According to ML-r2SCAN, Ba3AlWN5 (P21/c) has an effective mass of holes of 4.5 m0.

According to ML-r2SCAN, Be$_2$B$_2$O$_5$ (Cc, No. 9) has an effective mass of holes of 3.06 m0.

According to ML-r2SCAN, KVF$_6$ (potassium vanadium fluoride) (R$\bar{3}$, No. 148) has an effective mass of holes of 14.0 m0.

According to ML-r2SCAN+U+rVV10, VCrP$_4$Se$_8$O$_8$ (I4/mmm, No. 139) has an effective mass of holes of 5.1 m0.

At the ML-r2SCAN+rVV10 level, C8H7CuF3N4O4S (Cc) shows an effective mass of holes of 17.9 m0.

According to ML-r2SCAN+rVV10, Cs$_2$ReI$_2$Cl$_4$ (I4/mmm, No. 139) has an effective mass of holes of 2.50 m0.

According to ML-r2SCAN, Fr2RbKCl4 (P2/m) has an effective mass of holes of 3.6 m0.

At the ML-r2SCAN level, Ba$_2$CaNb$_2$V$_6$S$_{19}$ (Pma2, No. 28) shows an effective mass of holes of 6.8 m0.